Approximate values from a learned model for possibly hypothetical materials.

Q: What does ML-DFT-r2SCAN give for LaYTi4O11 (P1)?
A: The predicted minimum vertical band gap in the presence of SOC is 3.20 eV.

Q: What does ML-DFT-HSE06 give for KSrLiTl2Br6 (R-3)?
A: The predicted minimum vertical band gap in the presence of SOC is 4.45 eV.

Task: estimate the ML-DFT-r2SCAN result for scheelite-type sodium bismuth double tungstate (I-4).
Answer: predicted minimum vertical band gap in the presence of SOC 3.16 eV

Q: What does ML-DFT-r2SCAN give for LuHf2Pt3Sn2Bi (P-4m2)?
A: The predicted minimum vertical band gap in the presence of SOC is 0.84 eV.

Task: estimate the ML-DFT-HSE06 result for CaSbF5 (P21/c).
Answer: predicted minimum vertical band gap in the presence of SOC 5.82 eV

Q: What does ML-r2SCAN+rVV10 give for FrLaS2 (R-3m)?
A: The predicted minimum vertical band gap in the presence of SOC is 2.81 eV.

Task: estimate the ML-DFT-r2SCAN result for CsBa2AlO4 (Pnna).
Answer: predicted minimum vertical band gap in the presence of SOC 4.29 eV

Q: What does ML-DFT-HSE06 give for FrKTl2Cl4 (P2/m)?
A: The predicted minimum vertical band gap in the presence of SOC is 4.14 eV.

Task: estimate the ML-r2SCAN+rVV10 result for ordered Cs1.5Rb0.5ThTe3 (C2/m).
Answer: predicted minimum vertical band gap in the presence of SOC 1.93 eV

Task: estimate the ML-DFT-HSE06 result for Na2AcIO6 (Fm-3m).
Answer: predicted minimum vertical band gap in the presence of SOC 4.47 eV

Q: What does ML-DFT-r2SCAN give for ordered Cs1.5K0.5AgH3 (P-3m1)?
A: The predicted minimum vertical band gap in the presence of SOC is 2.55 eV.

Task: estimate the ML-DFT-HSE06 result for Cs2ThGa2Te6 (P2/c).
Answer: predicted minimum vertical band gap in the presence of SOC 1.61 eV

Q: What does ML-r2SCAN+rVV10 give for InSeF (P21/m)?
A: The predicted minimum vertical band gap in the presence of SOC is 1.61 eV.

Task: estimate the ML-GW (G₀W₀@r2SCAN) result for ZnCr4O7 (P21212).
Answer: predicted minimum vertical band gap in the presence of SOC 3.35 eV

Q: What does ML-DFT-HSE06 give for Ag2Sb4O7 (C2/c)?
A: The predicted minimum vertical band gap in the presence of SOC is 3.30 eV.

Q: What does ML-r2SCAN+rVV10 give for RbNaAgCl3 (P21/m)?
A: The predicted minimum vertical band gap in the presence of SOC is 2.99 eV.

Q: What does ML-r2SCAN+rVV10 give for Na2SrCdBiSb (Pmc21)?
A: The predicted minimum vertical band gap in the presence of SOC is 0.07 eV.

Task: estimate the ML-r2SCAN+rVV10 result for ordered GaTe1.5Se1.5P (P2).
Answer: predicted minimum vertical band gap in the presence of SOC 1.06 eV

Task: estimate the ML-DFT-r2SCAN result for Ca7Sc2O10 (P1).
Answer: predicted minimum vertical band gap in the presence of SOC 4.40 eV

Q: What does ML-DFT-HSE06 give for C13H15N2O5PS (P-1)?
A: The predicted minimum vertical band gap in the presence of SOC is 3.84 eV.

Q: What does ML-r2SCAN+rVV10 give for MgAl2SnN4 (Pc)?
A: The predicted minimum vertical band gap in the presence of SOC is 2.84 eV.

Q: What does ML-r2SCAN+rVV10 give for SmInTeS2 (P21/m) (remark: 4f levels left out)?
A: The predicted minimum vertical band gap in the presence of SOC is 1.58 eV.

Task: estimate the ML-DFT-r2SCAN result for SrLaCuN2 (I4mm).
Answer: predicted minimum vertical band gap in the presence of SOC 0.59 eV

Task: estimate the ML-DFT-HSE06 result for neodymium gallium oxide (P63cm) (remark: 4f levels left out).
Answer: predicted minimum vertical band gap in the presence of SOC 4.58 eV